rhombohedral SbI₃(101̄1)/rhombohedral RbYS₂(112̄0) heterostructure by ML-r2SCAN+rVV10 with HSE06 band edges -> valence offset (film less substrate) 0.15 eV
tetragonal LaOBr(001)/cubic RuS₂(100) heterostructure by ML-r2SCAN+rVV10 with HSE06 band edges -> valence offset (film less substrate) -2.00 eV
NaCl-type LuN(100)/tetragonal BaWO₄(001) heterostructure by ML-r2SCAN+rVV10 with HSE06 band edges -> valence offset (film less substrate) 4.36 eV
cubic Rb₂Se(110)/cubic LaAlO₃(110) heterostructure by ML-r2SCAN+rVV10 with HSE06 band edges -> valence offset (film less substrate) 1.65 eV